All results below come from a machine-learned surrogate that estimates what the named method would give; none is a calculation or measurement. Some random noise has been added.

For the F interstitial trapped by the Si3V complex in diamond-cubic Ge (remark: all defects neutral), we find the ML-predicted HSE06 interstitial trapping energy to be 1.89 eV.
For reference, the ML-predicted HSE06 trap binding energy (last interstitial only, all species neutral, positive if trapped) for a vacancy with two In on neighbouring lattice sites in Ge after capturing the Mo interstitial is about 1.9 eV.
Within the ML-predicted HSE06 approximation, the E_bind for neutral pair from neutral constituents (energy released on pairing) for the Ca–Ru complex (Ca_Ge–Ru_Ge) in zinc-blende SiGe (an ordered alloy) takes the value about 0.8 eV.
The binding energy for neutral pair from neutral constituents (positive means attraction) obtained with ML-predicted HSE06 for a B–B defect pair (B_Ge–Bᵢ) in diamond-cubic Ge (Fd3̄m) is 1.6 eV.
